Rough figures, taken from calculations and perturbed at random.

Evaluating the pairing energy (energy released on pairing) for Hf_Al (q = -1) + Si_Al (q = +1) -> (Hf_Al–Si_Al) (q = 0) for Hf on Al's site next to Si on Al's site in wurtzite AlN (P63mc) with approximate r2SCAN gives about 0.89 eV.
For reference, the approximate r2SCAN pairing energy (energy released on pairing) for B_Si (q = -1) + Mn_i (q = +2) -> (B_Si–Mn_i) (q = +1) for B on Si's site next to interstitial Mn in diamond cubic Si (Fd-3m) is 1.20 eV.
We report the approximate HSE06 pairing energy (energy released on pairing) for Se_S (q = 0) + Vac_Mo (q = -1) -> (Se_S–Vac_Mo) (q = -1) for Se substituting for S neighboring a Mo vacancy defect in 2H-MoS2 (P6_3/mmc, no. 194) as 0.29 eV.
Next is an oxygen divacancy in hafnon (HfSiO4), where approximate PBE0 puts the pairing energy (energy released on pairing) for Vac_O (q = -2) + Vac_O (q = -1) -> (Vac_O–Vac_O) (q = -3) at 0.4 eV.
As for Ga substituting for Al neighboring Y substituting for Al in 2H-AlN, the pairing energy (energy released on pairing) for Ga_Al (q = 0) + Y_Al (q = 0) -> (Ga_Al–Y_Al) (q = 0) with approximate HSE06 comes out at 0.2 eV.
[approximate HSE06] The pairing energy (energy released on pairing) for Fermi energy at the valence band edge for Ti substituting for Hf neighboring the H interstitial in hafnon (HfSiO4) is 0.8 eV.
We consider C substituting for N neighboring the H interstitial in beta-Si3N4, for which the approximate HSE06 pairing energy (energy released on pairing) for Fermi energy at the conduction band edge is about -0.5 eV.
Q: What is the approximate r2SCAN pairing energy (energy released on pairing) for B_N (q = -1) + Be_B (q = -1) -> (B_N–Be_B) (q = -2) for a B-on-N antisite defect neighboring Be substituting for B in h-BN (P6_3/mmc, no. 194)? A: about -0.85 eV.
Density functional theory with approximate HSE06 puts the pairing energy (energy released on pairing) for Vac_O (q = 0) + Vac_Si (q = 0) -> (Vac_O–Vac_Si) (q = 0) for a vacancy of O next to a vacancy of Si in Si2N2O (Cmc21) (remark: v_Si can rearrange into a lower defect) at 3.1 eV.
